Surrogate-model predictions

R-3m PtTe(0001) on P-31m CaSb2O6(11-20); ML-r2SCAN+rVV10 (remark: this method failed a lab check: work of separation); work of separation W_sep 0.43 J/m2
P4/mmm MnGa (001)/I4/mcm ditungsten boride (211) junction; ML-r2SCAN+rVV10; work of separation W_sep 4.64 J/m2
Fm-3m LaMg3(100) on R3m Sb2TeSe2(0001); ML-r2SCAN+rVV10 (remark: this method failed a lab check: work of separation); work of separation W_sep 1.72 J/m2
P63/mcm Y5Ge3(0001) on R-3m PdCoO2(01-15); ML-r2SCAN+rVV10; work of separation W_sep 4 J/m2
Cmcm YGe3(010) on R-3m NaLuS2(0001); ML-r2SCAN+rVV10 (remark: this method failed a lab check: work of separation); work of separation W_sep 0.47 J/m2
Fm-3m cobalt disilicide (110)/R-3 Y6WO12 (10-11) junction; ML-r2SCAN+rVV10 (remark: this method failed a lab check: work of separation); work of separation W_sep 1.69 J/m2
Fm-3m TaN(100) on P4/mmm CoPt(100); ML-r2SCAN+rVV10; work of separation W_sep 3.17 J/m2
R-3c Ga2O3(0001) on F-43m ZnTe(100); ML-r2SCAN+rVV10; work of separation W_sep 0.78 J/m2